Machine-learning estimates, not calculations

At the ML-HSE06 level, a complex of N at a site normally held by O and the Se-on-O substitution at nearest-neighbour separation in monoclinic Ga2O3 (remark: shallow levels aren't counted) shows a ε(+5/+4) measured down from the conduction band edge of 3.65 eV.